Estimates for ideal, clean interfaces

Task: estimate the ML-predicted r²SCAN+rVV10 result for a LiBr(100) (Fm-3m)/Rh2O3(100) (Pbcn) stack.
Answer: work of separation 1.59 J/m^2

Task: estimate the ML-predicted r²SCAN+rVV10 result for a Ta5Si3(211) (I4/mcm)/La2BiO2(101) (I4/mmm) stack.
Answer: work of separation 2.04 J/m^2

Q: What does ML-predicted r²SCAN+rVV10 give for a BaO(100) (Fm-3m)/CaF2(110) (Fm-3m) stack?
A: The work of separation is 0.53 J/m^2.

Q: What does ML-predicted r²SCAN+rVV10 give for a Co(0001) (P6_3/mmc)/CaAgAs(10-10) (P-62m) stack (remark: this method failed a lab check: work of separation)?
A: The work of separation is 2.4 J/m^2.

Q: What does ML-predicted r²SCAN+rVV10 give for Im-3m V(100) on Fm-3m ThN(100)?
A: The work of separation is 2.58 J/m^2.

Q: What does ML-predicted r²SCAN+rVV10 give for a Co(0001) (P6_3/mmc)/Mg2Sn(111) (Fm-3m) stack (remark: this method failed a lab check: work of separation)?
A: The work of separation is 1.83 J/m^2.

Q: What does ML-predicted r²SCAN+rVV10 give for a NiMnSb(100) (F-43m)/NbGa3(001) (I4/mmm) stack?
A: The work of separation is 2.9 J/m^2.

Task: estimate the ML-predicted r²SCAN+rVV10 result for a LaPb3(100) (Pm-3m)/Ti3B4(001) (Immm) stack.
Answer: work of separation 2.1 J/m^2

Task: estimate the ML-predicted r²SCAN+rVV10 result for CuAu(101) deposited on Bi2O3(010) (remark: this method failed a lab check: a work of adhesion's change between two substrates).
Answer: work of separation 0.71 J/m^2

Q: What does ML-predicted r²SCAN+rVV10 give for a LuRh2(100) (Fd-3m)/HfTe2(0001) (P-3m1) stack?
A: The work of separation is 1.39 J/m^2.

Q: What does ML-predicted r²SCAN+rVV10 give for a Co2B(110) (I4/mcm)/MnIr(101) (P4/mmm) stack?
A: The work of separation is 4.31 J/m^2.

Task: estimate the ML-predicted r²SCAN+rVV10 result for I4/mmm In(110) on Immm LiC(101) (remark: this method failed a lab check: work of separation).
Answer: work of separation 0.36 J/m^2

Q: What does ML-predicted r²SCAN+rVV10 give for Fdd2 Ag2O3(010) on Pna21 MgGeN2(010)?
A: The work of separation is 2.57 J/m^2.

Q: What does ML-predicted r²SCAN+rVV10 give for Pm-3m HfRu(110) on P63/mmc Mo2GaC(0001)?
A: The work of separation is 5.3 J/m^2.

Q: What does ML-predicted r²SCAN+rVV10 give for Au(001) on Ca-ended CaTiO3(010) (orthorhombic perovskite structure) (remark: this method failed a lab check: a work of adhesion's change between two substrates)?
A: The work of separation is 0.94 J/m^2.

Task: estimate the ML-predicted r²SCAN+rVV10 result for a NiB(010) (Cmcm)/PbZrO3(001) (Pbam) stack (remark: this method failed a lab check: work of separation).
Answer: work of separation 1.71 J/m^2

Task: estimate the ML-predicted r²SCAN+rVV10 result for Os(0001) deposited on diamond-type C(001) (remark: this method failed its lab check).
Answer: work of separation 5.03 J/m^2

Q: What does ML-predicted r²SCAN+rVV10 give for Fm-3m Co2FeAl(110) on P4/nmm SmSF(001) (remark: this method failed a lab check: work of separation)?
A: The work of separation is 1.64 J/m^2.

Q: What does ML-predicted r²SCAN+rVV10 give for CuAu(101) deposited on V2O5(001) (remark: this method failed a lab check: a work of adhesion's change between two substrates)?
A: The work of separation is 0.67 J/m^2.

Q: What does ML-predicted r²SCAN+rVV10 give for a Cs2SnCl6(100) (Fm-3m)/SrTe(100) (Fm-3m) stack?
A: The work of separation is 0.19 J/m^2.

Task: estimate the ML-predicted r²SCAN+rVV10 result for a Hf5Ge3(10-10) (P6_3/mcm)/FePt(001) (P4/mmm) stack.
Answer: work of separation 4.8 J/m^2

Task: estimate the ML-predicted r²SCAN+rVV10 result for a Fe3O4(110) (Fd-3m)/Ba3Nb2O8(01-12) (R-3m) stack (remark: this method failed a lab check: work of separation).
Answer: work of separation 1.27 J/m^2

Task: estimate the ML-predicted r²SCAN+rVV10 result for Al3Sc(111) deposited on CeO2(110) (remark: this method failed a lab check: a work of adhesion's change between two substrates).
Answer: work of separation 2.12 J/m^2

Q: What does ML-predicted r²SCAN+rVV10 give for Pm-3n V3Sb(110) on I-43d Th3P4(110) (remark: this method failed a lab check: work of separation)?
A: The work of separation is 3.85 J/m^2.